compound	theory	remark	result
amorphous Al0.7In0.15Ge0.09Si0.06O1.57	ML-r²SCAN+rVV10	a learned potential made the glass	density (d) 3.92 g cm⁻³
film of TiAl(101) on SrF2(110) (fluorite structure)	ML-r²SCAN+rVV10	this method failed a lab check	reversible work per unit area to separate the interface into two free surfaces 0.66 J m-2